Surrogate-model predictions

We ran surrogate r2SCAN+rVV10 on Pmmn Cu3Sn(100) on P63/mmc WSe2(0001) (remark: this method failed a lab check: work of separation) and found that its work of separation is 0.55 J/m².
We ran surrogate r2SCAN+rVV10 on Ti$_5$Si$_4$(100) on NaErS$_2$(0001) (remark: this method failed a lab check: work of separation) and found that its work of separation is 1.2 J/m².
We ran surrogate r2SCAN+rVV10 on cubic CdS(100) on TiS$_3$(001) and found that its work of separation is 0.28 J/m².
We ran surrogate r2SCAN+rVV10 on V$_2$AlC(10-10) on Na(110) and found that its work of separation is 0.91 J/m².